Machine-learning estimates, not calculations

[ML-predicted HSE06] α-Al2O3, N_i-As_O pair: E_b ((As_O-N_i) (q = +5) from As_O (q = +3) + N_i (q = +2), positive = bound) = -0.15 eV
[ML-estimated HSE06] Si, complex formed by an interstitial vanadium atom and In at a substitutional site: E_b ((In_Si-vanadium_i) (q = +1) from In_Si (q = -1) + vanadium_i (q = +2), positive = bound) = 1.12 eV
[estimated HSE06] hafnon (HfSiO4), Mn_Hf-Fe_Si pair: E_b ((Fe_Si-Mn_Hf) (q = -4) from Fe_Si (q = -2) + Mn_Hf (q = -2), positive = bound) = -1.06 eV
[estimated HSE06] beta-Ga2O3, Mo_Ga-Cl_O pair: E_b ((Cl_O-Mo_Ga) (q = +3) from Cl_O (q = +1) + Mo_Ga (q = +2), positive = bound) = -1.03 eV
[ML-estimated HSE06] ZnO, Li_Zn-C_O pair: E_b ((C_O-Li_Zn) (q = +1) from C_O (q = +2) + Li_Zn (q = -1), positive = bound) = 1.73 eV
[estimated HSE06] anatase TiO2, Si_Ti-P_O pair: E_b (Fermi energy at mid-gap, positive = bound) = 1.32 eV
[ML-HSE06] bixbyite In2O3 (space group Ia-3, #206), W_In-Cl_O pair: E_b (Fermi energy at the conduction band edge, positive = bound) = -0.73 eV
[estimated HSE06] InP, Cu_i-B_In pair: E_b (neutral defects, positive = bound) = 0.19 eV
[estimated HSE06] InGaZnO4 (space group P2/m, #10), Sn_In-Re_Ga pair, an ordered alloy: E_b ((Re_Ga-Sn_In) (q = +2) from Re_Ga (q = +1) + Sn_In (q = +1), positive = bound) = -0.33 eV
[estimated HSE06] rutile SnO2 (space group P42/mnm), F on O's site next to interstitial Na: E_b ((F_O-Na_i) (q = +2) from F_O (q = +1) + Na_i (q = +1), positive = bound) = -0.32 eV
[ML-HSE06] GaAs, O_As-Mn_Ga pair: E_b ((Mn_Ga-O_As) (q = +1) from Mn_Ga (q = 0) + O_As (q = +1), positive = bound) = 0.65 eV
[surrogate HSE06] rhombohedral perovskite LaAlO3, W_La-Mo_La pair: E_b ((Mo_La-W_La) (q = +2) from Mo_La (q = +1) + W_La (q = +1), positive = bound) = 0.44 eV
[ML-estimated HSE06] 3C-SiC (space group F-43m, #216), F_Si-B_C pair: E_b (neutral defects, positive = bound) = 3.61 eV
[surrogate HSE06] α-quartz SiO2 (space group P3221), Fe on Si's site next to Hf on Si's site: E_b (Fermi energy at mid-gap, positive = bound) = -0.01 eV
[estimated HSE06] Ge, K_i-S_Ge pair: E_b (Fermi energy at the conduction band edge, positive = bound) = 0.7 eV
[ML-predicted HSE06] monoclinic ZrO2 (space group P2_1/c, #14), O_i-Ga_Zr pair: E_b ((Ga_Zr-O_i) (q = 0) from Ga_Zr (q = -1) + O_i (q = +1), positive = bound) = 0.96 eV
[surrogate HSE06] h-BN (space group P6_3/mmc, #194), Y_B-La_B pair: E_b ((La_B-Y_B) (q = +2) from La_B (q = +1) + Y_B (q = +1), positive = bound) = 1.17 eV
[estimated HSE06] AlN, N_i-Li_Al pair: E_b ((Li_Al-N_i) (q = -1) from Li_Al (q = -2) + N_i (q = +1), positive = bound) = 2.4 eV
[surrogate HSE06] β-Si3N4, Si_N-Sc_Si pair: E_b (Fermi energy at the valence band edge, positive = bound) = 5.84 eV
[ML-estimated HSE06] cubic Y2O3 (space group Ia-3), N on O's site next to interstitial K: E_b (Fermi energy at the conduction band edge, positive = bound) = 0.12 eV
[ML-HSE06] zircon (ZrSiO4), Hf_Si-Ag_Si pair: E_b (Fermi energy at mid-gap, positive = bound) = 0.1 eV
[estimated HSE06] CuAu-I ordered InGaAs2, O_As-C_In pair, an ordered alloy: E_b ((C_In-O_As) (q = +2) from C_In (q = +1) + O_As (q = +1), positive = bound) = 0.4 eV
[ML-predicted HSE06] tetragonal SrTiO3 (space group I4/mcm, #140), Zn_Sr-Mg_Sr pair: E_b (Fermi energy at the conduction band edge, positive = bound) = 0.04 eV
[ML-HSE06] GaN, Fe_i-Si_Ga pair: E_b ((Si_Ga-Fe_i) (q = +2) from Si_Ga (q = +1) + Fe_i (q = +1), positive = bound) = -0.5 eV